Predictions of a model fitted to DFT for possibly hypothetical materials (not simulated directly):

| formula | symmetry | method | static dielectric constant κ |
|---|---|---|---|
| RbCu5S3 | Pmma, no. 51 | ML-r2SCAN and r2SCAN+rVV10 | 14.6 |
| Cs3CoF6 | C2/m, no. 12 | ML-r2SCAN+U and HSE06 | 8.0 |
| γ0-Li2MgSiO4 | - | ML-r2SCANh | 5.72 |
| KAgV4P2S20 | P1, no. 1 | ML-HSEsol | 8.3 |
| BaGe3As2Se5 | Cmc2_1, no. 36 | ML-r2SCAN and r2SCAN+rVV10 | 14.8 |
| Li2Ba2CeO5 | C2/m, no. 12 | ML-r²SCAN | 20.2 |
| Lu6InAgSe2Br2O14 | P-3m1, no. 164 | ML-r²SCAN | 13.5 |
| K3VSe4 | P2_12_12_1, no. 19 | ML-r2SCAN and r2SCAN+rVV10 | 8.1 |
| BaLa7Mg5Nb3O24 | P1, no. 1 | ML-HSE06 | 34.0 |
| LaS2 | P2_1/c, no. 14 | ML-r2SCAN+rVV10 | 19.0 |
| Zn4HfN4 | P2/c | ML-r²SCAN | 21.1 |
| Be5Cd2Cu3O10 | P2/m, no. 10 | ML-HSE06 | 10.1 |
| AgAlSeS | Ima2, no. 46 | ML-r2SCAN and r2SCAN+rVV10 | 8.0 |
| V2Cr2P2O11F3 | Fdd2, no. 43 | ML-r2SCAN+U and HSE06 | 9.3 |
| Tb2MoS2O3 | P1, no. 1 | ML-r2SCANh | 17.0 |
| Ag3YTe3 | P2_1/c, no. 14 | ML-r²SCAN | 17.9 |
| Ca9Mn2SnS12 | P-1, no. 2 | ML-r2SCAN and PBEsol+U | 20.9 |
| ZrW2O8 | Pmn2_1, no. 31 | ML-r²SCAN | 10.1 |
| CdSbAsO6 | P-31c, no. 163 | ML-r²SCAN | 10.6 |
| CsBrO3 | R3m, no. 160 | ML-r²SCAN | 5.59 |
| La2HfRhO6 | P-1, no. 2 | ML-r2SCAN+U and HSE06 | 23.1 |
| K2Cu(H2P2O7)2·2H2O | P-1, no. 2 | ML-r2SCAN+U and HSE06 | 5.13 |
| Ca2ZnSb2O8 | Cmc2_1, no. 36 | ML-r²SCAN | 11.9 |
| BiNpO4 | I4_1md, no. 109 | ML-HSE06 | 35.6 |
| Ra7H12Br2 | P-6 | ML-r²SCAN | 10.4 |
| Sr23Ca8CuO32 | Pmmm, no. 47 | ML-r²SCAN | 19.6 |
| Cs2Cu3VF12 | C2/m | ML-r2SCAN+U and HSE06 | 8.7 |
| Li4Sr3Ge2N6 | C2/m | ML-r2SCANh | 20.8 |
| Sc3TlAg2Se3S3 | Amm2, no. 38 | ML-r2SCAN and PBEsol+U | 27.8 |
| SrZnSi4O10 | P4/ncc | ML-r2SCAN and HSE06 | 6.08 |
| SrMnGeO5 | P2_12_12_1, no. 19 | ML-r2SCAN+U, with HSE06's ε∞ | 12.4 |
| La3Al5O12 | Ia-3d, no. 230 | ML-HSE06+D3 | 12.3 |